Pd2Te (P-62m, no. 189), Te diffusing interstitially, path: the easiest | ML-r2SCAN on a learned potential's paths | E_mig: 0.39 eV
Mg5AlInSb2P8 (P2_1/c, no. 14), Al diffusing interstitially, ion charge: 3, path: the easiest | ML-r2SCAN+rVV10 on a learned potential's paths | E_mig: 0.91 eV